Task: estimate the ML-r2SCAN with HSE06's shift result for a-LaTiON (31.1 at.% La, 12.1 at.% Ti, 28.4 at.% O and 28.4 at.% N) (remark: a learned potential made the glass; this method failed a lab check).
Answer: estimated E$_g$ (Tauc) 2.96 eV